About these data: all values are estimated by a machine-learned model of the named method and are neither calculated nor measured. Some random noise has been added.

If estimated DFT-HSE06 is used for the Ta_i defect added to a vacancy whose nearest neighbours include two S in α-Ge, the resulting interstitial detachment energy (cost of moving the added interstitial far from the cluster, all species neutral) is about 2.7 eV.
For the segregation energy per dopant atom of an interface between V3Pd and Si (110) containing one S atom in an interstitial position (remark: an idealized interface), estimated DFT-r2SCAN yields about -2.0 eV.
Applied to La on Mg's site next to N on O's site in MgO (Fm-3m), estimated DFT-HSE06 gives the binding energy (positive if they attract) (between neutral defects) as 4.9 eV.
With estimated DFT-HSE06, the binding energy of the complex (neutral pair from neutral constituents, positive = bound) for a pair made of a phosphorus dopant on an arsenic site and an iron interstitial defect in CuAu-type InGaAs2 (chemically ordered alloy) is 0.44 eV.
The entry for a Sn substitutional on Sr next to a vanadium substitutional on Ti in antiferrodistortive SrTiO3 records the estimated DFT-HSE06 pairing energy (isolated defects minus complex) for neutral pair from neutral constituents as 0.5 eV.
This section concerns a substitutional F impurity at the N site next to a substitutional As impurity at the B site in zincblende BN, whose binding energy (positive if they attract) (between neutral defects) in estimated DFT-HSE06 is about 1.4 eV.
